Estimates, from a fitted model

Columns: ML-estimated energy of formation [eV/atom]; ML-estimated mean atomic volume [Å^3]; ML-estimated bulk modulus K [GPa]; ML-estimated heat conductivity [W/(m K)]
PAg3S3 = -0.23 20.6 33.6 0.370
Mg5Au3 = -0.46 18.85 70 61
Sn2SeO4F2 = -1.78 14.55 44.7 2.36
H2NO4 = -0.46 10.23 14.0 1.88
V5Nb2 = -0.07 15.13 174 14.7
Sr2MoO5 = -2.81 14.79 70 1.86
SiSn2O4 = -2.13 16.03 39.1 2.79
Sn2C6 (P21/c) = 0.69 12.71 117 52
TaNb11Ga6 = -0.27 16.90 177 12.2
CsCF5 = -2.43 17.64 9.3 0.98
Te0.995S0.005 = -0.02 34.1 19.3 1.88
Ga2PtO4F2 = -1.84 10.85 138 6.2
Li9Er2Hg6Ga2 = -0.43 18.49 43.5 22.8
SiWO4 = -2.48 10.67 170 8.9
ScRhO3 = -2.42 10.43 212 7.8
CsIBr2 = -1.17 39.3 8.8 0.413